Estimates, from a fitted model

For each compound: ML-estimated C11 [gigapascals]; ML-estimated atomic volume [Å³]
W$_{0.95}$Co$_{0.05}$C$_{1.007}$: 682, 10.41
Br20LiRb7S3: 20.4, 32.2
Mn$_{2.43}$Fe$_{0.47}$Sr$_{0.12}$Ga$_{1.98}$Si$_{0.75}$Ge$_{2.25}$O$_{12}$: 236, 11.11
CaIn$_2$Sc$_2$SeTe$_6$: 67, 30.3
K$_{0.01}$Na$_{0.99}$I: 29.8, 34.2
TbVTe$_4$ (#141): 74, 29.1
Ti3Si: 214, 15.87
Li$_3$PSe$_4$: 36.7, 22.6